Surrogate-model predictions

aluminium arsenide, diffusion of the Cl_As-Vac_As complex, +3 charge state by ML-HSE06 hybrid DFT → migration barrier 2.42 eV
gallium monoarsenide, carbon-tantalum pair (C_As–Ta_Ga) by ML-predicted HSE06 hybrid DFT (remark: shallow levels aren't counted) → (0/1-) level relative to the valence band maximum 1.24 eV
zinc monoxide, magnesium-tellurium pair (Mg_Zn–Te_O) by ML-HSE06 hybrid DFT (remark: shallow levels aren't counted) → (2+/1+) level relative to the valence band maximum 0.35 eV
4H-carborundum, diffusion of the I_C-Vac_C complex, -1 charge state by ML-HSE06 hybrid DFT → migration barrier 4.6 eV
tetragonal zirconium(IV) silicate (I4₁/amd), germanium-sulfur pair (Ge_Si–S_O) by estimated HSE06 hybrid DFT (remark: shallow levels aren't counted) → (0/2-) level relative to the valence band maximum 5.68 eV
hcp titanium, diffusion of the As_Ti-Vac_Ti complex by ML-estimated r2SCAN meta-GGA → migration barrier 1 eV
wurtzite beryllium monoxide, silicon-vacancy pair (Si_O–Vac_Be) by ML-HSE06 hybrid DFT → pair binding energy (> 0 is attractive) for (Si_O–Vac_Be)⁰ from Si_O²⁺ + Vac_Be²⁻ 5.17 eV
theta-aluminum(III) oxide, hafnium-manganese pair (Hf_Al–Mn_Al) by ML-HSE06 hybrid DFT (remark: shallow levels aren't counted) → (2+/1+) level's depth below the conduction band minimum 5.29 eV
indium monophosphide, silicon-carbon pair (Si_In–Cᵢ) by surrogate HSE06 hybrid DFT (remark: shallow levels aren't counted) → (1+/0) level's depth below the conduction band minimum 0.47 eV
magnesium monoxide, scandium-zinc pair (Sc_Mg–Zn_Mg) by surrogate HSE06 hybrid DFT (remark: shallow levels aren't counted) → (2+/1+) level relative to the valence band maximum 0.53 eV
tetragonal tin(II) oxide, Teᵢ migration, +2 charge state by ML-predicted r2SCAN meta-GGA → migration barrier 0.89 eV
gallium monophosphide, diffusion of the W_Ga-Vac_Ga complex, neutral by ML-predicted HSE06 hybrid DFT → migration barrier 2.51 eV